Calculated results with some random noise added

bixbyite In2O3, interstitial O next to interstitial O | approximate HSE06 | 0/-2 ionization level above the VBM: 2.11 eV
corundum (Al2O3), F_O-Y_Al pair | approximate HSE06 (remark: some electrons of F_O–Y_Al(-2) may be the host's own) | ε(-1/-2) − E_V: 7.24 eV
HfO2 (Pca21), nearest-neighbor pair of an O atom at an interstitial site and substitutional Si on the Hf sublattice | approximate HSE06 | (+2/+1) level measured from the valence band maximum: 1 eV
wurtzite GaN, single Ga vacancy with a single O atom replacing N as its nearest neighbour | approximate HSE06 | +1/0 charge-state transition energy above the VBM: 0.8 eV